These calculated values have been blurred a little, so none is exact

According to approximate HSE, a defect pair of carbon on the oxygen site and tungsten on the hafnium site in monoclinic HfO₂ (remark: C_O–W_Hf can rearrange into a lower defect) has a binding energy (positive if they attract) (C_O(-2) + W_Hf(+1) → C_O–W_Hf(-1)) of 1.88 eV.